ML-HSE06 + spin-orbit coupling predicts that the junction between ZnS<sub>0.25</sub>Se<sub>0.625</sub>Te<sub>0.125</sub> and Cd<sub>0.25</sub>Mg<sub>0.75</sub>S<sub>0.75</sub>Se<sub>0.25</sub>, pseudomorphic on GaAs(001) (remark: this method failed a lab check) has an electron barrier from the first layer into the second of 0.04 eV.
ML-HSE06 + spin-orbit coupling gives the junction between AlAs<sub>0.1875</sub>P<sub>0.8125</sub> and Zn<sub>0.0625</sub>Mg<sub>0.9375</sub>S<sub>0.8125</sub>Se<sub>0.1875</sub>, pseudomorphic on Ge(110) (remark: this method failed a lab check) an electron barrier from the first layer into the second of 0.38 eV.
ML-HSE06 + spin-orbit coupling predicts that the junction between AlAs<sub>0.25</sub>P<sub>0.75</sub> and Al<sub>0.1875</sub>Ga<sub>0.8125</sub>P, pseudomorphic on AlP(001) (remark: this method failed a lab check) has an electron barrier from the first layer into the second of 0.45 eV.
ML-HSE06 + spin-orbit coupling gives In0.875Ga0.125P/InAs0.6875P0.3125 on Hg0.1875Cd0.8125S(110) (remark: this method failed a lab check) an electron barrier from the first layer into the second of -0.25 eV.
ML-HSE06 + spin-orbit coupling gives the junction between InAs and Al<sub>0.0625</sub>Ga<sub>0.9375</sub>As<sub>0.75</sub>Sb<sub>0.25</sub>, pseudomorphic on InP(110) (remark: this method failed a lab check) an electron barrier from the first layer into the second of 0.31 eV.
ML-HSE06 + spin-orbit coupling predicts that the junction between MgS<sub>0.25</sub>Te<sub>0.75</sub> and GaSb, pseudomorphic on GaSb(001) (remark: this method failed a lab check) has an electron barrier from the first layer into the second of -0.60 eV.
ML-HSE06 + spin-orbit coupling gives In0.9375Ga0.0625As0.25P0.75/Al0.75Ga0.25As0.9375Sb0.0625 on ZnTe(001) (remark: this method failed a lab check) an electron barrier from the first layer into the second of 0.55 eV.
ML-HSE06 + spin-orbit coupling gives Zn0.125Cd0.4375Mg0.4375S/In0.5625Al0.125Ga0.3125As0.875Sb0.125 on GaAs(001) (remark: this method failed a lab check) an electron barrier from the first layer into the second of -0.26 eV.
ML-HSE06 + spin-orbit coupling predicts that the junction between Zn<sub>0.375</sub>Cd<sub>0.625</sub>Se and AlAs<sub>0.375</sub>Sb<sub>0.625</sub>, pseudomorphic on ZnTe(001) (remark: this method failed a lab check) has an electron barrier from the first layer into the second of 0.91 eV.
ML-HSE06 + spin-orbit coupling predicts that the junction between In<sub>0.125</sub>Al<sub>0.75</sub>Ga<sub>0.125</sub>As and InAs<sub>0.6875</sub>P<sub>0.3125</sub>, pseudomorphic on GaP(001) (remark: this method failed a lab check) has an electron barrier from the first layer into the second of -0.47 eV.
ML-HSE06 + spin-orbit coupling gives the junction between Zn<sub>0.375</sub>Cd<sub>0.625</sub>Se and AlAs<sub>0.125</sub>P<sub>0.875</sub>, pseudomorphic on InP(001) (remark: this method failed a lab check) an electron barrier from the first layer into the second of 0.26 eV.
ML-HSE06 + spin-orbit coupling predicts that the junction between AlAs<sub>0.625</sub>Sb<sub>0.375</sub> and Al<sub>0.125</sub>Ga<sub>0.875</sub>As<sub>0.1875</sub>Sb<sub>0.8125</sub>, pseudomorphic on GaAs(001) (remark: this method failed a lab check) has an electron barrier from the first layer into the second of 0.20 eV.